Machine-learning estimates, not calculations

ML-predicted HSE predicts that a Ba_{Hf}-Cu_{Hf} pair in monoclinic HfO2 (space group P21/c, no. 14) has a binding energy of the complex for (Ba_{Hf}–Cu_{Hf})^- formed from Ba_{Hf}^0 + Cu_{Hf}^- (positive if bound) of 1.96 eV.

ML-estimated HSE predicts that a Cl_{O}-In_{Zr} pair in m-ZrO2 has a binding energy of the complex for neutral pair from neutral constituents (positive if bound) of 5.14 eV.

ML-estimated HSE gives Ag on Al's site next to Si on Al's site in wurtzite AlN (space group P63mc) a binding energy of the complex for (Ag_{Al}–Si_{Al})^+ formed from Ag_{Al}^0 + Si_{Al}^+ (positive if bound) of 0.33 eV.

ML-predicted HSE gives a Sn_{Al}-Cr_{i} pair in θ-Al2O3 a binding energy of the complex for p-type limit, E_F = E_v (positive if bound) of -1.58 eV.

estimated HSE gives a P_{Si}-C_{i} pair in Si a binding energy of the complex for (P_{Si}–C_{i})^- formed from P_{Si}^+ + C_{i}^- + e⁻ (positive if bound) of 1.11 eV.

ML-HSE predicts that Mo on Ga's site next to interstitial O in β-Ga2O3 (space group C2/m) has a binding energy of the complex for (Mo_{Ga}–O_{i})^- formed from Mo_{Ga}^+ + O_{i}^2- (positive if bound) of 1.85 eV.

ML-HSE gives an Al_{Si}-H_{i} pair in α-quartz SiO2 (space group P3221, no. 154) (remark: shallow levels aren't counted) a donor ionization energy (+/0) of 7.63 eV.

surrogate HSE gives an In_{Ga}-W_{Ga} pair in GaP (remark: shallow levels aren't counted) an acceptor ionization energy (0/-) of 1.92 eV.

ML-predicted HSE gives interstitial F next to interstitial vanadium (V, which isn't a vacancy) in anatase TiO2 (space group I41/amd) (remark: shallow levels aren't counted) a (4+/3+) thermodynamic transition level above the valence band edge of 0.58 eV.

estimated HSE predicts that an Al_{Y}-C_{Y} pair in bixbyite Y2O3 (remark: shallow levels aren't counted) has a (-/3-) thermodynamic transition level below the conduction band edge of 0.97 eV.

ML-predicted r²SCAN gives Nb migration by the interstitial mechanism in C (space group Fd-3m) (diamond-cubic, charge +1) a migration barrier of 3.35 eV.

surrogate HSE predicts that the Ni–vacancy pair moving on the Zn sublattice in ZnSe (2- charge state) has a migration barrier of 1.41 eV.

ML-HSE gives a F_{C}-Cl_{i} pair in 4H-SiC (space group P63mc, no. 186) (remark: shallow levels aren't counted) a (2+/+) thermodynamic transition level above the valence band edge of 1.89 eV.

ML-HSE predicts that a Ba_{Ga}-Cd_{Ga} pair in GaN (remark: shallow levels aren't counted) has an acceptor ionization energy (0/-) of 0.99 eV.

estimated HSE gives an Au_{Si}-Sn_{Ge} pair in zinc-blende Si0.5Ge0.5 (space group F-43m, no. 216) (alloy with ordered site occupancy) a binding energy of the complex for (Au_{Si}–Sn_{Ge})^2- formed from Au_{Si}^2- + Sn_{Ge}^0 (positive if bound) of 0.12 eV.

estimated r²SCAN gives W migration by the interstitial mechanism in AlAs (space group F-43m) (zinc-blende, charge 0) a migration barrier of 1.62 eV.

surrogate HSE predicts that C on N's site next to Hf on B's site in h-BN (space group P63/mmc) has a binding energy of the complex for neutral pair from neutral constituents (positive if bound) of 3.41 eV.

ML-HSE predicts that a Mn_{Hf}-Cu_{i} pair in ordered Hf0.5Zr0.5O2 (space group Pc, no. 7) (alloy with ordered site occupancy) has a binding energy of the complex for (Mn_{Hf}–Cu_{i})^- formed from Mn_{Hf}^2- + Cu_{i}^+ (positive if bound) of 0.99 eV.

surrogate HSE gives Zn on La's site next to Zn on La's site in hexagonal La2O3 (space group P-3m1) a binding energy of the complex for (Zn_{La}–Zn_{La})^+ formed from Zn_{La}^0 + Zn_{La}^+ (positive if bound) of 0.85 eV.

estimated HSE gives a Mg_{Ca}-Zn_{Ca} pair in fluorite CaF2 (remark: shallow levels aren't counted) a (2+/+) thermodynamic transition level below the conduction band edge of 8.75 eV.

estimated HSE predicts that a Ge_{Ga}-V_{Ga} pair in GaAs has a binding energy of the complex for (Ge_{Ga}–V_{Ga})^0 formed from Ge_{Ga}^+ + V_{Ga}^- (positive if bound) of 0.42 eV.

ML-estimated HSE gives K on Al's site next to Zr on La's site in rhombohedral LaAlO3 (space group R-3c) a binding energy of the complex for (K_{Al}–Zr_{La})^3+ formed from K_{Al}^2+ + Zr_{La}^+ (positive if bound) of 0.53 eV.

surrogate r²SCAN predicts that B interstitial migration in ZnTe (3+ charge state) has a migration barrier of 0.94 eV.

ML-estimated HSE gives Ca interstitial migration in WS2 (space group P63/mmc, no. 194) (bulk 2H, 2+ charge state) a migration barrier of 1.35 eV.